Estimated by a model fitted to DFT

estimated r2SCAN+rVV10 run on I4/mmm MoSi2(110) on F-43m InSb(111)A (remark: this method failed a lab check: work of separation) finished: interfacial work of separation = 1.6 J/m²
estimated r2SCAN+rVV10 run on Fd3̄m SrPd₂(111) grown on P6₃/mmc La(0001) finished: interfacial work of separation = 2.2 J/m²
estimated r2SCAN+rVV10 run on P4/mmm NbIr(110) grown on P6̄m2 TaN(101̄0) finished: interfacial work of separation = 3.5 J/m²
estimated r2SCAN+rVV10 run on P3̄m1 PtS₂(0001) grown on P6₃mc GaN(0001)B finished: interfacial work of separation = 0.7 J/m²
estimated r2SCAN+rVV10 run on TiAl(101)/B-terminated rhombohedral MoB2-type MoB₂(0001) interface (remark: this method has passed no lab check, and failed one on pairs that react) finished: interfacial work of separation = 4.6 J/m²
estimated r2SCAN+rVV10 run on Pm3̄m Ni₃Si(110) grown on I4/mmm WSi₂(001) finished: interfacial work of separation = 4.9 J/m²
estimated r2SCAN+rVV10 run on Na(110)/HfO₂(1̄11) (baddeleyite type) interface (remark: this method failed a lab check: a work of adhesion's change between two substrates) finished: interfacial work of separation = 0.6 J/m²
estimated r2SCAN+rVV10 run on P6₃/mcm Ta₅N₆(0001) grown on Fd3̄m Ge(111) (remark: this method failed a lab check: work of separation) finished: interfacial work of separation = 2.4 J/m²
estimated r2SCAN+rVV10 run on Pm3̄m ZrRu(110) grown on I4̄2d CuInSe₂(110) (remark: this method failed a lab check: work of separation) finished: interfacial work of separation = 2.4 J/m²
estimated r2SCAN+rVV10 run on Pca2₁ HfO₂(100) grown on Fm3̄m KI(100) finished: interfacial work of separation = 0.5 J/m²
estimated r2SCAN+rVV10 run on Pm3̄m CsPbF₃(100) grown on Fm3̄m CdO(100) finished: interfacial work of separation = 0.6 J/m²
estimated r2SCAN+rVV10 run on Pbca PdS₂(001) grown on P2₁/c ZrO₂(111) finished: interfacial work of separation = 0.4 J/m²
estimated r2SCAN+rVV10 run on P6/mmm YCu₅(0001) grown on R3̄ La₄Ti₃O₁₂(0001) (remark: this method failed a lab check: work of separation) finished: interfacial work of separation = 1.3 J/m²
estimated r2SCAN+rVV10 run on Fdd2 Ba₃P₄(010) grown on R3̄m KPrO₂(101̄4) finished: interfacial work of separation = 0.4 J/m²
estimated r2SCAN+rVV10 run on R-3m Sb2Te3(0001) on I4/mmm Rb2CaH4(001) finished: interfacial work of separation = 0.2 J/m²
estimated r2SCAN+rVV10 run on P-6m2 MoP(10-10) on I4/mcm Fe2B(001) finished: interfacial work of separation = 4.7 J/m²
estimated r2SCAN+rVV10 run on P4/mmm CuAu(001) grown on P3̄m1 Ge₂As₂Te₅(0001) (remark: this method failed a lab check: work of separation) finished: interfacial work of separation = 1.5 J/m²
estimated r2SCAN+rVV10 run on Fm3̄m Pt(100) grown on Pm3̄m ScPt₃(110) finished: interfacial work of separation = 4.4 J/m²
estimated r2SCAN+rVV10 run on CoAl(110)/rock salt-type VC(001) interface (remark: this method has passed no lab check, and failed one on pairs that react) finished: interfacial work of separation = 2.8 J/m²
estimated r2SCAN+rVV10 run on Fm-3m LaMg3(110) on P63/mmc Sr(0001) finished: interfacial work of separation = 1.2 J/m²
estimated r2SCAN+rVV10 run on R3̄m Ca₂PI(101̄4) grown on Fm3̄m KCl(110) finished: interfacial work of separation = 0.4 J/m²
estimated r2SCAN+rVV10 run on I4̄ Ni₃P(110) grown on Fm3̄m SnF₃(110) (remark: this method failed a lab check: work of separation) finished: interfacial work of separation = 0.7 J/m²
estimated r2SCAN+rVV10 run on Fddd TiSi₂(001) grown on Fddd RuGa₂(010) (remark: this method failed a lab check: work of separation) finished: interfacial work of separation = 3.7 J/m²
estimated r2SCAN+rVV10 run on Pnma IrGe(011) grown on P4₂/mnm MoO₂(100) finished: interfacial work of separation = 0.9 J/m²
estimated r2SCAN+rVV10 run on I4₁/amd Mo₂N(100) grown on P2₁/m HfS₃(001) (remark: this method failed a lab check: work of separation) finished: interfacial work of separation = 1.6 J/m²
estimated r2SCAN+rVV10 run on Fm3̄m Pt(111) grown on F4̄3m AlAs(111)A (remark: this method failed a lab check: work of separation) finished: interfacial work of separation = 2.4 J/m²
estimated r2SCAN+rVV10 run on Pm-3m NbRh3(110) on Fm-3m Pt(100) finished: interfacial work of separation = 5.5 J/m²
estimated r2SCAN+rVV10 run on I4/mcm Nb₅Ge₃(110) grown on Pm3̄m YZn(100) finished: interfacial work of separation = 3.3 J/m²
estimated r2SCAN+rVV10 run on Fm3̄m Ir₂P(110) grown on R3̄ TiNb₃O₆(101̄1) (remark: this method failed a lab check: work of separation) finished: interfacial work of separation = 1.4 J/m²
estimated r2SCAN+rVV10 run on P6₃mc CdS(0001)B grown on Cmc2₁ Ag₅SbS₄(110) finished: interfacial work of separation = 0.6 J/m²
estimated r2SCAN+rVV10 run on Fd3̄m CoCr₂O₄(110) grown on Pnma Nd₂S₃(101) finished: interfacial work of separation = 1.3 J/m²
estimated r2SCAN+rVV10 run on F4̄3m GaAs(111)B grown on P3̄m1 AgScSe₂(0001) finished: interfacial work of separation = 1.3 J/m²